Machine-learning estimates, not calculations

Ir$_{4}$Si$_{5}$(001) on a Cu$_{2}$O(111) substrate by surrogate r2SCAN+rVV10 (remark: this method failed a lab check: work of separation) -> interface separation energy 2.6 J m-2
Ru(0001) on a TiGa$_{3}$(001) substrate by surrogate r2SCAN+rVV10 -> interface separation energy 4.5 J m-2
Ccce AuSn4(010) on P6/mmm ZrB2(10-11) by surrogate r2SCAN+rVV10 -> interface separation energy 1.9 J m-2
MoC(10-10) on an IrO$_{2}$(101) substrate by surrogate r2SCAN+rVV10 -> interface separation energy 3.3 J m-2
Ti(0001) on KCl(110) (rock salt structure) by surrogate r2SCAN+rVV10 (remark: this method failed a lab check: a work of adhesion's change between two substrates) -> work of interfacial separation per unit area 0.7 J m-2
K(111) on a WC(11-20) substrate by surrogate r2SCAN+rVV10 -> interface separation energy 1.3 J m-2
CuAl$_{2}$(101) on a Ga$_{4}$GeO$_{8}$(20-1) substrate by surrogate r2SCAN+rVV10 (remark: this method failed a lab check: work of separation) -> interface separation energy 1 J m-2
FeSe$_{2}$(001) on a Li$_{2}$PdO$_{2}$(001) substrate by surrogate r2SCAN+rVV10 -> interface separation energy 0.5 J m-2
Hf$_{3}$Ge(100) on a RuAl(110) substrate by surrogate r2SCAN+rVV10 -> interface separation energy 4 J m-2
BaMoO$_{3}$(110) on a CdO(100) substrate by surrogate r2SCAN+rVV10 (remark: this method failed a lab check: work of separation) -> interface separation energy 1.7 J m-2
ZrPtGe(001) on a PbI$_{2}$(0001) substrate by surrogate r2SCAN+rVV10 (remark: this method failed a lab check: work of separation) -> interface separation energy 0.6 J m-2
Mo(110) deposited on RhSi(110) (FeSi type) by surrogate r2SCAN+rVV10 (remark: this method has passed no lab check, and failed one on pairs that react) -> work of interfacial separation per unit area 4 J m-2
Na(110) on NiSi2(110) (fluorite structure) by surrogate r2SCAN+rVV10 (remark: this method has passed no lab check, and failed one on pairs that react) -> work of interfacial separation per unit area 1.4 J m-2
GaSb(110) on a Zn$_{2}$SnO$_{4}$(010) [spinel (110)] substrate by surrogate r2SCAN+rVV10 -> interface separation energy 1.5 J m-2
CuPd(110) deposited on CaTiO$_{3}$(100) (orthorhombic perovskite type) by surrogate r2SCAN+rVV10 (remark: this method failed a lab check: a work of adhesion's change between two substrates) -> work of interfacial separation per unit area 1.1 J m-2
CoB(110) on a Fe$_{3}$O$_{4}$(100) substrate by surrogate r2SCAN+rVV10 -> interface separation energy 2.5 J m-2